{"formula": "amorphous SiO2/HfO2 with an oxide layer of 50% Bi and 50% Sc", "xc": "ML-r²SCAN", "remark": "a learned potential made the glass; this method failed a lab check; the HfO2 is largely crystalline", "V_t shift [V]": -0.457}
{"formula": "GeZnO3", "sg": "C2/m", "case": "interstitial Ge, in the growth that favours it most", "xc": "ML-r²SCAN with HSE06 band edges", "remark": "further charges may be stable", "E_form (E_F at midgap) [eV]": 1.35}
{"formula": "MnCoY2O6", "sg": "P21/c, no. 14", "xc": "ML-r²SCAN+U", "α_V/3 at 300 K [×10⁻⁶ K⁻¹]": 8.2}
{"formula": "ordered Mg0.5Cd0.5Po", "sg": "R3m, no. 160", "xc": "ML-r²SCAN", "high-frequency dielectric constant ε_∞ (r2SCAN)": 8.4}
{"formula": "SrGaF5", "sg": "P21/c", "case": "(10-4) surface, from the bulk band edges", "xc": "ML-HSE", "ionization potential (IP) [eV]": 10.47}
{"formula": "ordered CdTe0.25Se0.75", "sg": "P-43m, no. 215", "case": "substitutional Ga on the Cd site, growth conditions most conducive to defect formation", "xc": "ML-r²SCAN+rVV10 with HSE06 band edges", "remark": "further charges may be stable", "E_form (E_F at midgap) [eV]": -0.31}
{"formula": "Co in hcp Co at 400 K", "xc": "ML-r²SCAN", "grain boundary segregation free energy [eV]": -0.11}
{"formula": "HfCoSe3S", "sg": "C2/m", "xc": "ML-r²SCAN+rVV10", "shear elastic modulus [GPa]": 18.9}
{"formula": "P4/nmm SnO (001) on a P42/nmc HfO2 (100) substrate, coincidence cell 2", "xc": "ML-r²SCAN+rVV10 with HSE06 band edges", "valence band offset of SnO with respect to HfO2 [eV]": 2.73}
{"formula": "Ni4B3 on InGaP2(001)", "xc": "ML-r²SCAN with HSE06 band edges", "remark": "this method failed a lab check", "electron barrier height [eV]": 0.83}
{"formula": "Mg4CaTe5", "sg": "I-4, no. 82", "xc": "ML-r²SCAN+rVV10", "predicted band gap [eV]": 3.10}
{"formula": "amorphous Si27.6Zr4B2O66.3", "xc": "ML-r²SCAN with HSE06's shift", "remark": "a learned potential made the glass; this method failed a lab check", "predicted Tauc band gap [eV]": 6.21}
{"formula": "F-43m ZnTe (111)A on a R-3m Ca2AsI (0001) substrate, coincidence cell 2", "xc": "ML-r²SCAN+rVV10 with HSE06 band edges", "valence band offset of ZnTe with respect to Ca2AsI [eV]": -0.20}
{"formula": "Zn8Ir2Ag", "sg": "P4332, no. 212", "xc": "ML-r²SCAN", "predicted band gap [eV]": 0.00}
{"formula": "CaNaP3O9", "sg": "P-1, no. 2", "xc": "ML-r²SCAN", "formation energy [eV per atom]": -2.63}
{"formula": "crystalline Hf3Nb on amorphous HfSiO4", "xc": "ML-r²SCAN", "remark": "a learned potential made the glass; this method failed a lab check", "WF_eff [eV]": 3.92}